Rough figures, taken from calculations and perturbed at random

Task: estimate the approximate HSE06 hybrid DFT result for N at an interstitial site next to substitutional Si on the Hf site in baddeleyite-type HfO2 (remark: N_i can rearrange into a lower defect).
Answer: pair binding energy (energy released on pairing) for Si_Hf^1+ + N_i^3+ + h⁺ -> (Si_Hf-N_i)^5+ 2.87 eV